Rough figures, taken from calculations and perturbed at random.

If approximate r2SCAN+rVV10 is used for the titanium nitride (110)–iron(110) interface, the resulting work of separation is 3.90 J m-2.
The short answer is that the approximate HSE (0/2−) charge transition level above the VBM for the (Hᵢ–Sr(La)) defect complex in rhombohedral LaAlO₃ is 4.34 eV.
Approximate HSE06 + SOC | the Hg₀.₂₅Zn₀.₇₅S₀.₅₆₂₅Se₀.₄₃₇₅–zinc selenide heterointerface on ZnSe(001) | CBO (ZnSe − Hg₀.₂₅Zn₀.₇₅S₀.₅₆₂₅Se₀.₄₃₇₅) | about 0.62 eV
Next is Al in place of Ga or In at the interface of In0.25Ga0.75N on GaN(0001) (0.71×10¹⁴ per cm²), where approximate r²SCAN puts the ΔE_seg (In₀.₂₅Ga₀.₇₅N bulk → interface) at 0.0 eV.
For the (Te(P)–Cd(Ga)) defect complex in GaP, the binding energy of the complex for neutral pair from neutral constituents (positive = bound) at the approximate HSE level of theory is 2.43 eV.
Entry for the (Ga(Al)–C(N)) defect complex in AlN (remark: C_N–Ga_Al(+5) may not be converged): approximate HSE (5+/1+) charge transition level above the VBM = 0.30 eV.
For a system consisting of the (N(O)–Ge(Zr)) defect complex in monoclinic ZrO₂, the approximate r²SCAN metastable (1+/0) charge transition level above the VBM is about 1.6 eV.
What does approximate HSE give for the 3D migration barrier of N migration by the vacancy mechanism in Si (Fd-3m, diamond-cubic, on Si's site, paired with a vacancy of Si, charge 0, unpaired electrons: 1) (remark: The program warned of excitonic_instability at the lowest form or on the highest hop, so an electronic state may not be the lowest)? about 3.0 eV.
In the case of the (Ti(Hf)–Sc(Hf)) defect complex in monoclinic HfO₂ (remark: the host may rearrange around Sc_Hf(+1)), the binding energy of the complex for Sc(Hf)• + Ti(Hf)• ⇌ (Sc(Hf)-Ti(Hf))•• (positive = bound) from approximate HSE is 0.26 eV.
With the approximate HSE functional, the ΔE_seg (Si₀.₂₅Ge₀.₇₅ bulk → interface) for the Ge/Si₀.₂₅Ge₀.₇₅(001) heterojunction with an interfacial Ge or Si atom replaced by Tl (sheet concentration of 1.59×10¹⁴ atoms/cm²) (remark: the alloy is an ordered stand-in) works out to -0.12 eV.
The entry for the (Hᵢ–Ga(Ge)) defect complex in Ge records the approximate HSE binding energy of the complex for neutral pair from neutral constituents (positive = bound) as about 1.33 eV.
We consider PtTeSe on MoTeS (remark: this method failed a lab check: barrier for holes), for which the approximate r2SCAN+rVV10 with HSE06 band edges VBO (MoTeS − PtTeSe) is -0.92 eV.
When the (V(Te)–In(Cd)) defect complex in CdTe is treated with approximate HSE, the (1+/1−) charge transition level above the VBM is about 1.68 eV.
Turning to the AlGaN₂(0001)–ErZn₁₂ interface (remark: this method failed its lab check; 4f levels left out), the approximate r2SCAN with HSE06 band edges ΦBn amounts to 1.5 eV.
Applied to arsenic diffusing interstitially in rutile GeO₂ (5+ charge state), approximate r²SCAN gives the activation barrier for 3D migration (upper bound) as about 2.30 eV.
At the approximate r²SCAN level, the migration energy in the (0 0 1) plane for chromium diffusing interstitially in hexagonal BN (1+ charge state, unpaired electrons: 5) is about 0.1 eV.
We consider zirconium diffusing interstitially in θ-Al₂O₃ (2+ charge state), for which the approximate r²SCAN activation barrier for 3D migration (upper bound) is about 2.80 eV.
